Estimates for ideal, clean interfaces

When Pnma TiSi(210) on P63/mmc Zr(10-10) is calculated with estimated r2SCAN+rVV10, the work of separation is 3.66 J/m².
We ran estimated r2SCAN+rVV10 on the P-3m1 SiTe2(0001)/P6/mmm YCu5(10-10) interface and found that its work of separation is 2.15 J/m².
We ran estimated r2SCAN+rVV10 on the Pnma Pt2Ge3(201)/P63mc CdS(11-20) interface (remark: this method failed a lab check: work of separation) and found that its work of separation is 0.84 J/m².
We ran estimated r2SCAN+rVV10 on the P63/mmc Hf3Al3C5(0001)/Pm-3m TaIr3(111) interface and found that its work of separation is 4.8 J/m².
We ran estimated r2SCAN+rVV10 on a Sr(001)/MoO2(−101) stack (remark: this method has passed no lab check, and failed one on pairs that react) and found that its work of separation is 2.18 J/m².
When the P4/mmm CoPt(001)/Pnma Nb2C(100) interface is calculated with estimated r2SCAN+rVV10, the work of separation is 3.77 J/m².
We ran estimated r2SCAN+rVV10 on the Pm-3m AuZn(100)/P21/m TaSe3(001) interface and found that its work of separation is 1.22 J/m².
When Pnma GdAlO3(001) on I-43d Bi4Ge3O12(110) is calculated with estimated r2SCAN+rVV10, the work of separation is 1.9 J/m².
When Pnma NiSi(111) on I4/m Ti5Te4(100) is calculated with estimated r2SCAN+rVV10, the work of separation is 1.3 J/m².
When the Pm-3m MgPd(110)/F-43m InSb(100) interface is calculated with estimated r2SCAN+rVV10 (remark: this method failed a lab check: work of separation), the work of separation is 1.42 J/m².
When the Fm-3m InTe(110)/Fm-3m CeO2(110) interface is calculated with estimated r2SCAN+rVV10 (remark: this method failed a lab check: work of separation), the work of separation is 0.72 J/m².
We ran estimated r2SCAN+rVV10 on the P6/mmm AlB2(10-11)/P6/mmm SrAg5(10-10) interface and found that its work of separation is 1.68 J/m².
We ran estimated r2SCAN+rVV10 on the Pnnm CrB4(001)/P63/mmc Ru(0001) interface and found that its work of separation is 5.34 J/m².
When a Pt(001)/TiSi(001) stack is calculated with estimated r2SCAN+rVV10 (remark: this method has passed no lab check, and failed one on pairs that react), the work of separation is 4.97 J/m².
We ran estimated r2SCAN+rVV10 on the P63/mmc SrCuAs(0001)/F-43m GaSb(111)A interface and found that its work of separation is 1.09 J/m².
We ran estimated r2SCAN+rVV10 on Pm-3m LaPb3(110) on P-3m1 La2O3(0001) (remark: this method failed a lab check: work of separation) and found that its work of separation is 1.04 J/m².